According to ML-r2SCAN+rVV10 with HSE06 band edges, the Sm2O2S(0001) [P-3m1]/Ba2SnO4(001) [I4/mmm] heterojunction (remark: 4f levels left out) has a valence band step from the substrate to the film of 0.89 eV. At the ML-r2SCAN+rVV10 with HSE06 band edges level, the CaF2(110) [Fm-3m]/HfZrO4(10-2) [P21] [ferroelectric hafnia (210)] heterojunction, fit 2 shows a valence band step from the substrate to the film of -2.77 eV. At the ML-r2SCAN+rVV10 with HSE06 band edges level, P212121 ZnO2H2(001) on P63/mmc ScAl3C3(0001) shows a valence band step from the substrate to the film of -4.28 eV. According to ML-r2SCAN+rVV10 with HSE06 band edges, the MgF2(100) [P42/mnm]/SiO2(110) [I-42d] heterojunction has a valence band step from the substrate to the film of -1.38 eV. At the ML-r2SCAN+rVV10 with HSE06 band edges level, the Co3O4(110) [Fd-3m]/Al2O3(100) [C2/m] heterojunction shows a valence band step from the substrate to the film of 0.66 eV. At the ML-r2SCAN+rVV10 with HSE06 band edges level, the BaCu2S2(001) [Pnma]/SiC2N4(111) [Pn-3m] heterojunction shows a valence band step from the substrate to the film of 2.26 eV. According to ML-r2SCAN+rVV10 with HSE06 band edges, the HgCdTe2(001) [P-4m2] [zincblende (100)]/Cu2ZnSnS4(100) [I-4] heterojunction has a valence band step from the substrate to the film of 0.72 eV. According to ML-r2SCAN+rVV10 with HSE06 band edges, I41/amd SrCu2O2(100) on P-3m1 La2O3(01-11), fit 2 has a valence band step from the substrate to the film of 1.40 eV. According to ML-r2SCAN+rVV10 with HSE06 band edges, Fd-3m La2Zr2O7(110) on C2/c SrSiO3(100) has a valence band step from the substrate to the film of 0.63 eV. According to ML-r2SCAN+rVV10 with HSE06 band edges, the K2PtCl4(100) [P4/mmm]/AlInP2(100) [P-4m2] [zincblende (110)] heterojunction has a valence band step from the substrate to the film of -0.51 eV. According to ML-r2SCAN+rVV10 with HSE06 band edges, the Li3Sb(110) [Fm-3m]/ZrO2(11-1) [P21/c] heterojunction has a valence band step from the substrate to the film of 4.16 eV. According to ML-r2SCAN+rVV10 with HSE06 band edges, the Sc2Se3(001) [Fddd]/HfO2(11-1) [P21/c] heterojunction has a valence band step from the substrate to the film of 2.85 eV. At the ML-r2SCAN+rVV10 with HSE06 band edges level, Fm-3m Na2O(111) on Pbam PbZrO3(001) shows a valence band step from the substrate to the film of -0.32 eV. According to ML-r2SCAN+rVV10 with HSE06 band edges, the HfSe3(001) [P21/m]/BaCu2O2(001) [I41/amd] heterojunction has a valence band step from the substrate to the film of 0.13 eV. According to ML-r2SCAN+rVV10 with HSE06 band edges, the AlP(110) [F-43m]/RuSi(100) [P213] heterojunction has a valence band step from the substrate to the film of -0.94 eV. According to ML-r2SCAN+rVV10 with HSE06 band edges, Pnnm FeP2(101) on I-43m Ca4Al6O13(100) has a valence band step from the substrate to the film of 2.46 eV.